ZrNiGa11 (space group C2/m)
functional: ML-DFT (r2SCAN)
daylight through a 10 nm film: 11 %

orthorhombic LaAuHg2 (space group Cmcm)
functional: ML-DFT (r2SCAN)
daylight through a 10 nm film: 28 %

orthorhombic Y5HfPd6 (space group Immm)
functional: ML-DFT (r2SCAN)
daylight through a 10 nm film: 48 %

La2RuB6 (space group Pbam)
functional: ML-DFT (r2SCAN)
daylight through a 10 nm film: 24 %